crystal; symmetry; functional; shear modulus μ [GPa]
Sn₂ZnSc; P4/mmm; ML-r2SCAN meta-GGA; 18.6